Hf2PdGe2 [C2/m]
functional: ML-DFT-r2SCAN
plasma frequency along the direction where it is lowest: 2.50 eV

Mn4ZnAlC2 [P-6m2]
functional: ML-DFT-r2SCAN
plasma frequency along the direction where it is lowest: 1.52 eV

PdZn5 [Cmmm]
functional: ML-DFT-r2SCAN
plasma frequency along the direction where it is lowest: 7.91 eV

Y6PtSn2 [P-62m]
functional: ML-DFT-r2SCAN
plasma frequency along the direction where it is lowest: 1.29 eV

DyRuGa [I4mm]
functional: ML-DFT-r2SCAN
plasma frequency along the direction where it is lowest: 1.09 eV

MnNi5Ga [P4/mmm]
functional: ML-DFT-r2SCAN
plasma frequency along the direction where it is lowest: 4.71 eV

NbVIr6 [P6/mmm]
functional: ML-DFT-r2SCAN
plasma frequency along the direction where it is lowest: 4.50 eV

La3In5Pd4Au33 [P3m1]
functional: ML-DFT-r2SCAN
plasma frequency along the direction where it is lowest: 3.24 eV